Values estimated by a neural network for materials that may not exist (not first-principles results)

In0.3125Al0.6875As0.6875P0.1875Sb0.125/GaAs0.3125Sb0.6875 on GaAs(110) by ML-HSE06 + SOC (remark: this method failed a lab check) => ΔEc (GaAs₀.₃₁₂₅Sb₀.₆₈₇₅ relative to In₀.₃₁₂₅Al₀.₆₈₇₅As₀.₆₈₇₅P₀.₁₈₇₅Sb₀.₁₂₅) 0.05 eV
GaGeSe3 (space group P-31m), (0001) surface, from the bulk band edges by ML-r²SCAN+rVV10 => ionisation energy 5.94 eV